Formula; Method; Remark; Result
AuGa on amorphous HfO2 with 2 O/nm² between them; ML-r2SCAN; a learned potential made the glass; ideal work of separation with unrelaxed surfaces 2.13 J/m2
polar orthorhombic hafnia-structured HfO2(110) covered by Ga(010); ML-r2SCAN+rVV10 with HSE06 band edges; -; Ec − EF at the interface 2.34 eV